## TbIr2Sn2 (P4/nmm)
ML-DFT-r2SCAN results
remark: 4f moments left out
logarithmic derivative of the magnetic moment with respect to volume: 2.56

## Hf2 Mo2 Nb1 Sb2 (#129)
ML-DFT-r2SCAN results
logarithmic derivative of the magnetic moment with respect to volume: 4.58

## EuCo6 (P63/mmc)
ML-DFT-r2SCAN results
logarithmic derivative of the magnetic moment with respect to volume: 0.52

## Fe2 Ge2 Si1 (#12)
ML-DFT-r2SCAN results
logarithmic derivative of the magnetic moment with respect to volume: 2.63

## Au1 Hf2 Pt7 Ru1 Sn1 (#123)
ML-DFT-r2SCAN results
logarithmic derivative of the magnetic moment with respect to volume: 2.00

## Ni1 Si1 Ta1 (#38)
ML-DFT-r2SCAN results
logarithmic derivative of the magnetic moment with respect to volume: 3.62

## PtCrTaO6 (P42nm)
ML-r²SCAN+U results
logarithmic derivative of the magnetic moment with respect to volume: 0.25

## In1 Ir1 Nb1 V1 (#2)
ML-DFT-r2SCAN results
logarithmic derivative of the magnetic moment with respect to volume: 3.89

## Gd2MgAl2ZnO8 (R3m)
ML-r²SCAN+U results
logarithmic derivative of the magnetic moment with respect to volume: 0.04

## Ag4 Ca3 Mn1 Sr3 V1 (#148)
ML-DFT-r2SCAN results
logarithmic derivative of the magnetic moment with respect to volume: 0.22

## Ca4 Fe1 Ga1 Nb2 O12 (#2)
ML-r²SCAN+U results
logarithmic derivative of the magnetic moment with respect to volume: 0.03

## Cs2 F6 Mn1 (#186)
ML-r²SCAN+U results
logarithmic derivative of the magnetic moment with respect to volume: 0.05

## C2 Mn2 P1 Ti1 (#194)
ML-DFT-r2SCAN results
logarithmic derivative of the magnetic moment with respect to volume: 1.77

## As2 Ni1 O13 Os3 Pa1 Rb2 (#156)
ML-DFT-r2SCAN results
logarithmic derivative of the magnetic moment with respect to volume: 0.13

## Ir5 Ni1 (#59)
ML-DFT-r2SCAN results
logarithmic derivative of the magnetic moment with respect to volume: 7.50

## Ge4 Mn6 Sc1 (#187)
ML-DFT-r2SCAN results
logarithmic derivative of the magnetic moment with respect to volume: 1.13

## N2 O13 Ta1 Te1 V2 (#1)
ML-r²SCAN+U results
logarithmic derivative of the magnetic moment with respect to volume: 0.09

## Ag1 Bi1 Cr1 (#129)
ML-DFT-r2SCAN results
logarithmic derivative of the magnetic moment with respect to volume: 0.51

## O19 Os6 Y4 (#197)
ML-DFT-r2SCAN results
logarithmic derivative of the magnetic moment with respect to volume: 0.52

## Al2Ni4SnPt8Rh9 (I4/mmm)
ML-DFT-r2SCAN results
logarithmic derivative of the magnetic moment with respect to volume: 1.86

## Cr1 La3 O6 (#1)
ML-r²SCAN+U results
logarithmic derivative of the magnetic moment with respect to volume: 0.13

## Be4 Cu6 Li2 Pd1 (#129)
ML-DFT-r2SCAN results
logarithmic derivative of the magnetic moment with respect to volume: 1.08

## Gd1 Pd2 Sb2 (#139)
ML-DFT-r2SCAN results
logarithmic derivative of the magnetic moment with respect to volume: -0.01

## SrCoF5 (P212121)
ML-r²SCAN+U results
logarithmic derivative of the magnetic moment with respect to volume: 0.00

## Mo4 Se25 (#217)
ML-DFT-r2SCAN results
logarithmic derivative of the magnetic moment with respect to volume: 0.54

## Al4 Co1 Ni2 (#139)
ML-DFT-r2SCAN results
logarithmic derivative of the magnetic moment with respect to volume: 2.39

## Al6 Ga6 Mn1 (#166)
ML-DFT-r2SCAN results
logarithmic derivative of the magnetic moment with respect to volume: 1.67

## Ag1 Cu1 Mn1 Se8 Zn1 (#129)
ML-DFT-r2SCAN results
logarithmic derivative of the magnetic moment with respect to volume: 0.38

## RuV7 (P4/mmm)
ML-DFT-r2SCAN results
logarithmic derivative of the magnetic moment with respect to volume: 11.57

## Al2 Mn1 Rh4 Zn1 (#123)
ML-DFT-r2SCAN results
logarithmic derivative of the magnetic moment with respect to volume: 0.52

## Al9 Au9 Ba1 Bi3 Fe2 (#65)
ML-DFT-r2SCAN results
logarithmic derivative of the magnetic moment with respect to volume: 0.96